Estimates, from a fitted model

# ML-estimated forbidden gap [eV]; ML-estimated highest Γ-point phonon frequency [cm⁻¹]; ML-estimated static relative permittivity; ML-estimated formation energy [eV per atom]
K0.05Li0.95CeO2 | 3.01, 573, 20, -3.21
BiSCl0.89I0.11 | 1.82, 312, 46, -0.67
Cu1.85Mn0.848Cd0.212Sn1.02S4.07 | 1.52, 357, 11, -0.59
In2O2.82Te0.18 | 2.74, 651, 14, -1.83
Sr1.75Eu0.25SnSe4 | 1.73, 244, 13, -1.52
Rb2KBi0.6Sb0.4Br6 | 2.41, 192, 10, -1.45
Rb0.98Cs0.02Cl (Fm-3m) | 8.33, 124, 4.8, -2.25
Br2 Eu1 | 3.53, 146, 7.9, -2.38
Ga0.95Sb1.05Te0.006 | 0.68, 226, 16, -0.21
Hf1 Li2 Se4 Zn1 | 2.05, 325, 12, -1.29
Tb2BaAg2Sn2S9 | 1.75, 349, 18, -1.28
O3 P1 Tl3 | 2.51, 815, 16, -1.41
Mg3 Rb2 Se4 | 3.55, 316, 9, -1.51
Bi0.37Sb1.63Te3 | 0.18, 160, 180, -0.13
Na2Zn0.96Hg0.04Ge2S6 (Cc) | 2.98, 450, 8, -0.85
Au1 I3 | 1.00, 183, 8, -0.06
K1 O7 Sb1 Se2 | 4.32, 860, 10, -1.37
Cs2SnI5.08Cl0.92 | 1.43, 214, 8, -1.16
Mg2Ge0.98Si0.02 | 0.70, 259, 22, -0.36
AuH12C18Se12 (P-1) | 1.59, 3310, 6.4, 0.26
S1 Te1 | 1.38, 316, 19, 0.00
Ag3 Ge1 In3 Se8 | 1.47, 274, 12, -0.44
Ag1 Ba4 Ga5 Se12 | 2.13, 292, 11, -1.35
Pb0.8Ba0.2Se | 0.71, 94.6, 120, -0.84
Pb0.9Hg0.1Se | 0.27, 66.5, 220, -0.46
Hg1 Sc2 Se4 | 1.01, 276, 19, -1.41
Rb1 Sc1 Se2 | 2.40, 263, 13, -1.82
Ge1 Hg1 Se4 Tl2 | 1.31, 273, 27, -0.34
As1 Ba1 Rb1 Se4 | 2.00, 301, 10, -1.10
BaLi1.8Cu0.2SnSe4 (I-42m) | 1.74, 354, 11, -1.26
Ca1 Cs1 O4 P1 (Pnma) | 7.37, 1080, 9, -3.00
NaSbP1.9As0.1S6 | 2.40, 568, 15, -0.52